Estimated by a model fitted to DFT

rhombohedral Ni$_{3}$S$_{2}$(10$\bar{1}$1) on top of rhombohedral CuGaO$_{2}$(01$\bar{1}$2) by estimated r2SCAN+rVV10 (remark: this method failed a lab check: work of separation) → work of separation (WoS) 0.94 J/m^2
rhombohedral NaRhO$_{2}$(0001) on top of rhombohedral Ca$_{2}$Pt$_{3}$O$_{8}$(0001) by estimated r2SCAN+rVV10 → work of separation (WoS) 1.93 J/m^2
cubic VN(100) on top of hexagonal Co(10$\bar{1}$1) by estimated r2SCAN+rVV10 → work of separation (WoS) 2.9 J/m^2
Pnma HfSi(001) on I4/mmm Pt2Si(101) by estimated r2SCAN+rVV10 → work of separation (WoS) 3.42 J/m^2
rhombohedral Y$_{2}$C(0001) on top of Cu3Au-type VIr$_{3}$(111) by estimated r2SCAN+rVV10 → work of separation (WoS) 3.87 J/m^2
tetragonal MoSi$_{2}$(001) on top of monoclinic V$_{2}$O$_{5}$(001) by estimated r2SCAN+rVV10 (remark: this method failed a lab check: work of separation) → work of separation (WoS) 1.89 J/m^2
tetragonal V$_{8}$N(110) on top of cubic LuNiSb(110) by estimated r2SCAN+rVV10 (remark: this method failed a lab check: work of separation) → work of separation (WoS) 2.95 J/m^2
Pnma BaCeO3(010) on F-43m AlSb(110) by estimated r2SCAN+rVV10 → work of separation (WoS) 0.9 J/m^2
trigonal SiTe$_{2}$(10$\bar{1}$0) on top of monoclinic Nb$_{2}$Se(100) by estimated r2SCAN+rVV10 → work of separation (WoS) 1.24 J/m^2
R-3m LiCoO2(0001) on P63/mmc BN(0001) by estimated r2SCAN+rVV10 → work of separation (WoS) 0.32 J/m^2
rhombohedral LiRhO$_{2}$(10$\bar{1}$4) on top of tetragonal ScPO$_{4}$(110) by estimated r2SCAN+rVV10 → work of separation (WoS) 0.95 J/m^2
Nb(110)/Mo$_{2}$N(101) by estimated r2SCAN+rVV10 (remark: this method has passed no lab check, and failed one on pairs that react) → interfacial cleavage energy 4.69 J/m^2